ML estimates for real and hypothetical materials (not simulated directly).

| Compound | Space group | Method | Result |
|---|---|---|---|
| Ba1 Cd3 Hg3 Mn1 Sr2 Te10 | C2/c, monoclinic | ML-r2SCAN+rVV10 | largest spin moment within a sphere 4.4 μB |
| Cu2 Sc1 Sn2 | I4/mmm, tetragonal | ML-DFT-r2SCAN | lead of parallel spins over the best other order -1 meV per magnetic atom |